compound  symmetry  method  plasma frequency [eV]
Cs<sub>2</sub>K<sub>3</sub>MoO<sub>6</sub>  C2/m  ML-DFT-r2SCAN  0.5